Approximate values from a learned model (not first-principles results):

triclinic CuZn2GaTe4 (space group P-1) by ML-r²SCAN → r2SCAN electronic dielectric constant 9.3
tetragonal As7PPb4O24 (space group P4/mmm) by ML-HSE06, on the structure from r2SCAN → high-frequency dielectric constant (HSE06) 3.97
triclinic YDySe4 (space group P-1) by ML-r²SCAN → r2SCAN electronic dielectric constant 9.0
orthorhombic Li2PbTiO4 (space group Pmn21) by ML-r²SCAN → electronic part of the relative permittivity (εel) 4.20
orthorhombic BaZr2SnS6 (space group Pmn21) by ML-HSEsol → electronic part of the relative permittivity (εel) 8.5
trigonal LiNaThF6 (space group P-3) by ML-HSE → electronic part of the relative permittivity (εel) 2.25
orthorhombic BiTiVO6 (space group P21212) by ML-HSE → electronic part of the relative permittivity (εel) 5.24
Li4Cu2SbAsS8 (space group P1) by ML-r²SCAN → r2SCAN electronic dielectric constant 6.26